Neural-network predictions for known or invented materials.

[ML-hybrid DFT (HSE06)] tetragonal CuDyO₈W₂ [P4/mbm, #127], (211) surface plane, from the bulk band edges (remark: 4f levels left out): ionization potential = 6.42 eV
[ML-DFT (r2SCAN)] SrAl2S4 [I-4], (100) surface, from the bulk band edges: ionization potential = 7.31 eV